# Approximate values from a learned model for materials that may not exist

Calculations on Rb2Mn2Si12O12·2H2O [P21/c] with ML-r2SCAN+rVV10 yield a bulk modulus B of 34 GPa.